| Crystal | Space group | System | Functional | Result |
|---|---|---|---|---|
| PbHg6Al8Te20 | P1 | - | ML-HSE06 hybrid DFT | high-frequency relative permittivity 9 |
| Mg2SbBr | I-42d | - | ML-r²SCAN+rVV10 | E_f -0.8 eV per atom |
| CaAl2CdGa2Te2S6 | P-1 | - | ML-r²SCAN and r²SCAN+rVV10 | static dielectric constant ε_0 10 |
| NdPtI | P-3m1 | temperature: 300 | ML-r²SCAN+rVV10 | isotropic average of the lattice thermal conductivity tensor at room temperature without isotopic disorder (phonon Boltzmann equation, r2SCAN meta-GGA) 1.4 W m⁻¹ K⁻¹ |